Surrogate-model predictions

Compound; Space group; System; Functional; Binding energy of the 0 complex [eV]
3C-SiC; F-43m; Mn on the Si sublattice and N substituting for C side by side; ML-predicted HSE06; 1.26